BaRh2Ta2O9 [I4/mmm] / ML-r²SCAN / distance to the next conduction band 0.03 eV
GeBrCl [R3m] / ML-r²SCAN / distance to the next conduction band 0.86 eV